To the reader: each result here is what a machine-learned model estimates the named functional would give, not a calculation or measurement. Some random noise has been added.

Next is chromium(110) bonded to yttrium orthosilicate (001) with 9.0e14 N atoms per square centimetre in between (remark: this method failed a lab check: a work of adhesion's change between two substrates), where ML-estimated r2SCAN+rVV10 puts the work of adhesion (energy per area to part the interface into relaxed surfaces, leaving the impurity where the energy is lower) at 1.14 J/m^2.
Here the work of separation for the ruthenium(0001)/rock salt-type tantalum nitride (001) stack with 2.1 atoms/nm² of H between the layers (remark: not checked against measurements) is given by ML-estimated r²SCAN as about 3.1 J/m^2.
Within ML-estimated r²SCAN, the relaxed work of separation (cost per unit area of detaching the film, with the impurity on the more favourable face) for the indium(101)/B-terminated dimolybdenum boride (001) interface with 5.4 Cl atoms per square nanometre (remark: not checked against measurements) comes to 1.00 J/m^2.
ML-estimated r²SCAN work of separation (relaxed, with the impurity staying on whichever surface gives the lower energy) for the chromium(110)/sodium oxide (111) junction incorporating Si at 0.62 monolayer coverage (remark: not checked against measurements): 0.86 J/m^2.
If ML-estimated r2SCAN+rVV10 is used for the molybdenum(110)/quartz-type silica(0001) stack with 0.73 ML of F between the layers (remark: this method failed a lab check: a work of adhesion's change between two substrates), the resulting work of separation (relaxed, with the impurity staying on whichever surface gives the lower energy) is 0.3 J/m^2.
This section concerns the osmium(0001)/palladium silicide (112̄1) interface after the addition of O at an areal density of 9.4 nm^-2 (remark: not checked against measurements), whose film-substrate work of separation (including relaxation, with the impurity remaining on the surface where it is more stable) in ML-estimated r²SCAN is about 1.5 J/m^2.
The short answer is that the ML-estimated r²SCAN interfacial work of separation for tungsten(110) deposited over Cl at 0.59 monolayer coverage on pentatitanium trisilicide (101̄0) (remark: not checked against measurements) is 0.8 J/m^2.
The work of separation (relaxed separated slabs minus the joined interface, per unit area, with the impurity on its preferred side) that ML-estimated r2SCAN+rVV10 assigns to nickel(001) bonded to magnesium oxide (001) with 0.62 ML of C in between (remark: this method failed a lab check: a work of adhesion's change between two substrates) is about 0.5 J/m^2.
Density functional theory with ML-estimated r²SCAN puts the relaxed work of separation (cost per unit area of detaching the film, with the impurity on the more favourable face) for thallium(0001) deposited over 1.3e15 F atoms per square centimetre on zirconium carbide (001) (remark: not checked against measurements) at 0.9 J/m^2.
For the relaxed work of separation (cost per unit area of detaching the film, with the impurity on the more favourable face) of the rhodium(111)/β-gallia-type gallium oxide (100) interface after the addition of Cl at an areal density of 9.5 nm^-2 (remark: not checked against measurements), ML-estimated r²SCAN yields about 0.12 J/m^2.
The table lists the ML-estimated r²SCAN relaxed adhesion energy (work per area to split the interface, minimized over which surface keeps the impurity) for magnesium(0001) in contact with titanium monoboride (210) across an interface containing 8.9e14 F atoms per square centimetre (remark: not checked against measurements) as about 1.2 J/m^2.
What does ML-estimated r2SCAN+rVV10 give for the relaxed work of separation (impurity left on the energetically preferred surface) of baddeleyite-type zirconia(001) covered first with 7.5e14 atoms/cm² of H and then with nickel(111) (remark: this method failed a lab check: a work of adhesion's change between two substrates)? 1.1 J/m^2.
Applied to indium(101) bonded to tellurium dioxide (101) with B at a coverage of 0.89 ML in between (remark: not checked against measurements), ML-estimated r²SCAN gives the work of adhesion (energy per area to part the interface into relaxed surfaces, leaving the impurity where the energy is lower) as 0.3 J/m^2.
ML-estimated r2SCAN+rVV10 relaxed separation work for lead(001) bonded to tantalum disilicide (112̄1) with 12.2 atoms of Zr per square nanometre in between (remark: this method has passed no lab check, and failed one on pairs that react): 2.1 J/m^2.
If you need the relaxed work of separation (impurity left on the energetically preferred surface) for the ruthenium aluminide (110)/baddeleyite-type hafnium oxide (111) interface after the addition of 4.1 atoms of Mg per square nanometre (remark: this method failed a lab check: a work of adhesion's change between two substrates), ML-estimated r2SCAN+rVV10 gives about 1.2 J/m^2.
